Estimates, from a fitted model

# ML-estimated fundamental band gap [eV]; ML-estimated average volume per atom [Å³]; ML-estimated bulk modulus B [GPa]
orthorhombic Sn2SeS (No. 62) 0.96 25 36.4
Cs2ZnFe2Sn3S10 1.82 27 27.7
Se0.15K1.85In2Sb3 0.76 34 24.3
OsAs0.8Ge0.2S 1.21 16.2 169
Sr6Li3Tm4Re3O24 2.28 12.8 117
orthorhombic BaY2S4 (No. 62) 2.99 25 65
AgIrO2 1.70 13.0 169
In2Te0.22Se2.78 1.58 29 29.5
W0.16Nb0.84O3 3.12 14.0 115
Fe0.11Sb1.89Te3 0.27 31 34.5
GdH4Br3O11 4.77 13.1 31.9
RbPr2I5 1.10 41 16.1
Sn0.5Ge0.5ZrSe3 1.05 26 33.6
PN3S2 3.64 18.2 15.2
Y2(MoS4)3 1.78 24 27.9
Eu0.97Ba0.03B2Se4 2.19 22 35.6